{"compound": "BaSr2Ca6N6", "space_group": "P2", "method": "ML-r2SCAN", "E_f [eV atom⁻¹]": -0.81}
{"compound": "RhBi2", "space_group": "P-3m1", "method": "ML-r2SCAN+D4", "E_f [eV atom⁻¹]": -0.15}
{"compound": "Y4SiS3", "space_group": "Cmmm", "method": "ML-r2SCAN", "E_f [eV atom⁻¹]": -1.98}
{"compound": "Ac2Pt9Co", "space_group": "P4/mmm", "method": "ML-r2SCAN", "E_f [eV atom⁻¹]": -0.63}
{"compound": "WTiMg3N5", "space_group": "Cm", "method": "ML-r2SCAN", "E_f [eV atom⁻¹]": -1.17}
{"compound": "Sm2OS2", "space_group": "P21/c", "method": "ML-HSE06", "E_f [eV atom⁻¹]": -2.81}
{"compound": "C4H9N4Sb", "space_group": "P-1", "method": "ML-r2SCAN+rVV10", "E_f [eV atom⁻¹]": -0.05}
{"compound": "Ti4Sc12Hf2P3Se2S", "space_group": "P2/m", "method": "ML-r2SCAN", "E_f [eV atom⁻¹]": -0.91}
{"compound": "Fr2SeF6", "space_group": "P-3m1", "method": "ML-r2SCAN", "E_f [eV atom⁻¹]": -2.40}
{"compound": "La4SbGaO", "space_group": "Cmcm", "method": "ML-r2SCAN", "E_f [eV atom⁻¹]": -1.49}
{"compound": "Sn17In30Mg6", "space_group": "P-1", "method": "ML-r2SCAN", "E_f [eV atom⁻¹]": 0.02}
{"compound": "AlPt2Sr", "space_group": "Pmmn", "method": "ML-r2SCAN", "E_f [eV atom⁻¹]": -1.01}
{"compound": "InPd4Ba2Si3", "space_group": "P-4m2", "method": "ML-r2SCAN", "E_f [eV atom⁻¹]": -0.66}
{"compound": "Ba6As2PS", "space_group": "I-42m", "method": "ML-r2SCAN+rVV10", "E_f [eV atom⁻¹]": -1.44}
{"compound": "Mn3Se2S", "space_group": "P-6m2", "method": "ML-r2SCAN+rVV10", "E_f [eV atom⁻¹]": -0.96}
{"compound": "Nb2TaSi6", "space_group": "C222", "method": "ML-r2SCAN", "E_f [eV atom⁻¹]": -0.49}
{"compound": "Be2B3IrS8", "space_group": "P-1", "method": "ML-r2SCAN", "E_f [eV atom⁻¹]": -0.66}
{"compound": "GaZn3NaO5", "space_group": "P213", "method": "ML-r2SCAN+rVV10", "E_f [eV atom⁻¹]": -1.77}
{"compound": "CoMgSe2", "space_group": "P-4m2", "method": "ML-r2SCAN+rVV10", "E_f [eV atom⁻¹]": -0.84}
{"compound": "Sn3Nb5O15", "space_group": "Cm", "method": "ML-r2SCAN", "E_f [eV atom⁻¹]": -2.46}
{"compound": "Ca2V3Re4Rh3Se16", "space_group": "Pm", "method": "ML-r2SCAN", "E_f [eV atom⁻¹]": -0.82}
{"compound": "ScMg3O4", "space_group": "Pm-3m", "method": "ML-r2SCAN", "E_f [eV atom⁻¹]": -2.89}
{"compound": "Co3ThY5C6", "space_group": "Imm2", "method": "ML-r2SCAN", "E_f [eV atom⁻¹]": -0.35}
{"compound": "TaRhO4", "space_group": "Pna21", "method": "ML-r2SCAN", "E_f [eV atom⁻¹]": -2.19}